{"compound": "monoclinic ordered Rb₀.₅K₀.₅BeCl₃", "space_group": "C2/c", "system": "(11-1) face, from the bulk band edges", "method": "ML-HSE06", "ionization energy [eV]": 8.03}